the Ge/AlP heterojunction, strained to AlAs (110) was studied in ML-HSE06+SOC (remark: this method failed a lab check), where its hole barrier from Ge into AlP equals 1.55 eV. Within ML-HSE06+SOC, the Ga0.875In0.125Sb/MgS0.1875Se0.75Te0.0625 heterojunction, strained to ZnSe0.25Te0.75 (001) (remark: this method failed a lab check) is found to have a hole barrier from In0.125Ga0.875Sb into MgS0.1875Se0.75Te0.0625 of 2.35 eV. the GaSb0.875As0.125/Al0.9375Ga0.0625As0.3125Sb0.6875 heterojunction, strained to InP (001) was studied in ML-HSE06+SOC (remark: this method failed a lab check), where its hole barrier from GaAs0.125Sb0.875 into Al0.9375Ga0.0625As0.3125Sb0.6875 equals 0.59 eV. the AlSb0.75P0.25/GaP0.75As0.25 heterojunction, strained to InSb (001) was studied in ML-HSE06+SOC (remark: this method failed a lab check), where its hole barrier from AlP0.25Sb0.75 into GaAs0.25P0.75 equals -0.20 eV. Within ML-HSE06+SOC, the Al0.5625Ga0.4375As0.625Sb0.375/Mg0.875Cd0.125Se heterojunction, strained to GaAs0.125Sb0.875 (110) (remark: this method failed a lab check) is found to have a hole barrier from Al0.5625Ga0.4375As0.625Sb0.375 into Cd0.125Mg0.875Se of 1.95 eV. Within ML-HSE06+SOC, In0.25Al0.75As0.125P0.875/GaAs0.4375P0.5625 on GaAs(001) (remark: this method failed a lab check) is found to have a hole barrier from In0.25Al0.75As0.125P0.875 into GaAs0.4375P0.5625 of -0.61 eV. the CdTe/Hg0.3125Zn0.5625Cd0.125Te heterojunction, strained to CdTe (001) was studied in ML-HSE06+SOC (remark: this method failed a lab check), where its hole barrier from CdTe into Hg0.3125Zn0.5625Cd0.125Te equals -0.29 eV. the Ga0.375Al0.625N/Zn0.9375Mg0.0625O heterojunction, strained to ZnO (0001) was studied in ML-HSE06+SOC (remark: this method failed a lab check), where its hole barrier from Al0.625Ga0.375N into Mg0.0625Zn0.9375O equals -0.26 eV. Within ML-HSE06+SOC, the Al0.8125In0.1875As/Zn0.875Cd0.125S0.1875Se0.8125 heterojunction, strained to GaAs (001) (remark: this method failed a lab check) is found to have a hole barrier from In0.1875Al0.8125As into Zn0.875Cd0.125S0.1875Se0.8125 of 0.68 eV. In0.4375Ga0.5625P/AlP on AlP(001) was studied in ML-HSE06+SOC (remark: this method failed a lab check), where its hole barrier from In0.4375Ga0.5625P into AlP equals 0.76 eV. Within ML-HSE06+SOC, the Ga0.875In0.125N/Ga0.5Al0.5N heterojunction, strained to ZnO (10−10) (remark: this method failed a lab check) is found to have a hole barrier from In0.125Ga0.875N into Al0.5Ga0.5N of 0.32 eV. the In0.9375Al0.0625As0.875Sb0.125/Al0.5Ga0.5As0.5625Sb0.4375 heterojunction, strained to InP (001) was studied in ML-HSE06+SOC (remark: this method failed a lab check), where its hole barrier from In0.9375Al0.0625As0.875Sb0.125 into Al0.5Ga0.5As0.5625Sb0.4375 equals 0.14 eV.